ML-r2SCAN+rVV10 gives K2TeI4Br2 in I4/mmm a hole effective mass mp* of 0.9 m_0.